Estimated by a model fitted to DFT

- 4H-carborundum in P6_3mc, no. 186, pair made of vanadium at an interstitial site and boron substituting for silicon: surrogate HSE06 pair binding energy for (B_Si-vanadium_i) (q = +2) from B_Si (q = -1) + vanadium_i (q = +3) (> 0 is attractive) 3.07 eV
- monoclinic HfO2 in P21/c, vacancy on the Hf site beside substitutional In on the Hf sublattice: surrogate HSE06 fixed-charge binding energy for In_Hf(-1) + v_Hf(0) → In_Hf–v_Hf(-1) 0.23 eV